Learned estimates of DFT results for possibly hypothetical materials (not calculations)

Within ML-r2SCAN+D4, a neutral N vacancy in indium tantalum nitride (InTa₃N₆) [C2/m] (nitrogen-rich environment) is found to have a formation enthalpy of 1.55 eV. zinc manganese aluminum selenide (ZnMnAl₄Se₈) [C2] was studied in ML-r²SCAN (remark: without LO-TO splitting), where its highest phonon wavenumber at q = 0 (without LO–TO splitting) equals 385 cm^-1. VIr on a Si(111) substrate was studied in ML-r²SCAN, where its interfacial energy equals 0.11 J m-2. Within ML-r²SCAN, amorphous SiO2/HfO2 with an oxide layer of 75% Na and 25% Ti (remark: a learned potential made the glass; this method failed a lab check; the HfO2 is largely crystalline) is found to have a ΔV_T of -1.326 V. A P vacancy in P₂Se₃ [R3̄m] (at the allowed chemical potentials that minimize its formation energy) was studied in ML-r2SCAN+rVV10 with HSE06 band edges (remark: further charges may be stable), where its energy of defect formation with the Fermi level at the gap centre equals -0.37 eV. Within ML-r2SCAN+rVV10, the (010) surface plane of Sb₂SiS₆ [P2/c] is found to have a surface energy of 0.20 J m-2. the Zr-Lu-Ir-Sn compound Zr₃Lu₂IrSn₃ [P6̄2m] was studied in ML-r²SCAN, where its Drude plasma energy ħΩ_p equals 2.63 eV. a-Al₂O₃ with a Si₃Ir overlayer was studied in ML-r²SCAN (remark: a learned potential made the glass; this method failed a lab check), where its effective workfunction Φ_eff equals 4.05 eV.